Values estimated by a neural network for known or invented materials

## PdBi2/Si(110) Schottky junction
ML-r²SCAN with HSE06 band edges results
remark: this method failed a lab check
Schottky barrier to the conduction band: 0.63 eV